ML-r²SCAN+rVV10 predicts that Al at infinite dilution in As (arsenic) (R-3m) has an impurity solution energy relative to its pure element of 0.1 eV.

ML-r2SCAN predicts that Sn2Cs4Br3F9 (Cm) has a direction-averaged phonon thermal conductivity of the isotopically pure crystal at 300 K from the Boltzmann transport equation with r2SCAN of 0.4 W m-1 K-1.

ML-HSE06 + spin-orbit coupling predicts that the GaSb0.4375As0.5625/Al0.1875In0.8125As interface grown on InAs(110) (remark: this method failed a lab check) has a conduction-band edge of In0.8125Al0.1875As above that of GaAs0.5625Sb0.4375 of -0.1 eV.

ML-HSE06 predicts that CoNiGeO4 (C2/m) has a predicted Eg of 3.3 eV.

ML-r²SCAN+rVV10 predicts that MgBr2·9H2O (C2/c) has an effective mass of electrons of 0.4 mₑ.

ML-r2SCAN gives Ba2PN3 (Cmcm) (temperature: 300) a direction-averaged phonon thermal conductivity of the isotopically pure crystal at 300 K from the Boltzmann transport equation with r2SCAN of 4 W m-1 K-1.

ML-r2SCAN gives the Nb3Au/AlGaN2 (000-1) metal-semiconductor junction a γ_int of 0.6 J/m2.

ML-PBEsol predicts that manganese cobalt silicide (Mn5Co3Si16) (P3m1) has a bulk elastic modulus of 190 GPa.

ML-r²SCAN, from the Fermi surface gives ThRe2Ga10 (Cmcm) a ⟨ħω_p⟩ of 2.1 eV.

ML-r²SCAN+rVV10 predicts that a dilute Y solute in C (P63/mmc) has an impurity solution energy relative to its pure element of 6.2 eV.

ML-r2SCAN predicts that La3Mg2Pd3 intermetallic (P63/mcm) has a plasma energy of 2.6 eV.

ML-HSE06 gives rubidium lanthanum cerium sulfide (Rb3LaCe2S6) (C2/m) a predicted Eg of 3.1 eV.

ML-r²SCAN with HSE06 band edges predicts that a substitutional manganese impurity at the nickel site in BaNiO3 (barium nickelate) (P63/mmc) (at the chemical potential limit most favorable to the defect) (remark: further charges may be stable) has an energy of defect formation with the Fermi level at the gap centre of 0.0 eV.

ML-r2SCAN gives the neutral cadmium vacancy in Cu2CdGeSe4 (copper cadmium germanium selenide) (I-42m) (at the Cd-rich extreme) a formation energy E_f of 1.5 eV.

ML-r2SCAN gives InZnAsTe (R3m) an ε∞ (r2SCAN) of 10.

ML-r2SCAN predicts that the AuSn/AlGaN2 (10-10) metal-semiconductor junction has a γ_int of 1.6 J/m2.